# Neural-network predictions

ML-r²SCAN run on Y2SnGe [Fm-3m] finished: reflectance at a wavelength of 450 nm = 51.4 %
ML-r²SCAN run on BaSr2Ag12Au12 [Pm] finished: reflectance at a wavelength of 450 nm = 54.0 %
ML-r²SCAN run on Zn6Sn2N [Fm-3m] finished: reflectance at a wavelength of 450 nm = 71.0 %
ML-r²SCAN run on Ti3Au4Mo2 [P-3m1] finished: reflectance at a wavelength of 450 nm = 55.7 %
ML-r²SCAN run on Al2NiGe16 [R3m] finished: reflectance at a wavelength of 450 nm = 48.0 %
ML-r²SCAN run on In4SiAu [Fm-3m] finished: reflectance at a wavelength of 450 nm = 73.4 %
ML-r²SCAN run on CaLa4Y3Zn8In16 [R-3] finished: reflectance at a wavelength of 450 nm = 63.1 %
ML-r²SCAN run on PrSr6Ca [Pm-3] finished: reflectance at a wavelength of 450 nm = 58.4 %